{"compound": "orthorhombic Sr4AuZn3", "space_group": "Pmm2, no. 25", "method": "ML-r2SCAN", "ratio of bulk modulus to shear modulus": 2.56}
{"compound": "pyrochlore Er2Ge2O7", "method": "ML-r2SCAN", "ratio of bulk modulus to shear modulus": 1.74}
{"compound": "Mg3Ga4Ge2", "space_group": "P-62m", "method": "ML-r2SCAN", "ratio of bulk modulus to shear modulus": 4.75}
{"compound": "orthorhombic LaMg2GeN", "space_group": "Cmcm, no. 63", "method": "ML-r2SCAN", "ratio of bulk modulus to shear modulus": 1.40}
{"compound": "trigonal Zr4Ga7Ge3B12", "space_group": "P-31m, no. 162", "method": "ML-r2SCAN", "ratio of bulk modulus to shear modulus": 1.76}
{"compound": "hexagonal Pd6Si2As", "space_group": "P-62m, no. 189", "method": "ML-r2SCAN", "ratio of bulk modulus to shear modulus": 3.95}
{"compound": "tetragonal Hf2BPd6PtAu", "space_group": "P4mm, no. 99", "method": "ML-r2SCAN", "ratio of bulk modulus to shear modulus": 2.82}
{"compound": "hexagonal Zr6PdAl2", "space_group": "P-62m, no. 189", "method": "ML-r2SCAN", "ratio of bulk modulus to shear modulus": 1.98}
{"compound": "monoclinic SrYScTe4", "space_group": "P2/m, no. 10", "method": "ML-r2SCAN+rVV10", "ratio of bulk modulus to shear modulus": 1.57}
{"compound": "tetragonal La2RhAl", "space_group": "P4/nmm, no. 129", "method": "ML-r2SCAN", "ratio of bulk modulus to shear modulus": 2.64}
{"compound": "YAgSeS", "space_group": "P-1", "method": "ML-r2SCAN+rVV10", "ratio of bulk modulus to shear modulus": 2.26}
{"compound": "tetragonal La2MnZn3B4", "space_group": "P-4m2, no. 115", "method": "ML-r2SCAN", "ratio of bulk modulus to shear modulus": 1.42}
{"compound": "orthorhombic Sc2Rh3Ge5", "space_group": "Cmc21, no. 36", "method": "ML-r2SCAN", "ratio of bulk modulus to shear modulus": 2.69}
{"compound": "monoclinic B10H16N2Se2", "space_group": "C2/c, no. 15", "method": "ML-r2SCAN+rVV10", "ratio of bulk modulus to shear modulus": 2.15}
{"compound": "triclinic C19H24Si4O2", "space_group": "P1, no. 1", "method": "ML-r2SCAN+rVV10", "ratio of bulk modulus to shear modulus": 2.15}
{"compound": "hexagonal SrAu5", "space_group": "P6/mmm, no. 191", "method": "ML-r2SCAN", "ratio of bulk modulus to shear modulus": 3.84}
{"compound": "Sr2CaZn2", "space_group": "C2/m", "method": "ML-r2SCAN", "ratio of bulk modulus to shear modulus": 2.55}
{"compound": "monoclinic Ca5PaN5", "space_group": "C2/m, no. 12", "method": "ML-r2SCAN", "ratio of bulk modulus to shear modulus": 1.67}
{"compound": "monoclinic Zr2CuAu3", "space_group": "Cm, no. 8", "method": "ML-r2SCAN", "ratio of bulk modulus to shear modulus": 3.22}
{"compound": "rhombohedral Ni2InTaO6", "space_group": "R3, no. 146", "method": "ML-r2SCAN+U", "ratio of bulk modulus to shear modulus": 2.34}
{"compound": "monoclinic SrIn2CoOsO9", "space_group": "P21/m, no. 11", "method": "ML-r2SCAN+U", "ratio of bulk modulus to shear modulus": 2.09}
{"compound": "orthorhombic CaBeHF3", "space_group": "C222, no. 21", "method": "ML-r2SCAN", "ratio of bulk modulus to shear modulus": 1.86}
{"compound": "Th3Pt4", "space_group": "R-3", "method": "ML-r2SCAN", "ratio of bulk modulus to shear modulus": 5.07}
{"compound": "rhombohedral HgGeTe2", "space_group": "R-3m, no. 166", "method": "ML-r2SCAN+rVV10", "ratio of bulk modulus to shear modulus": 1.98}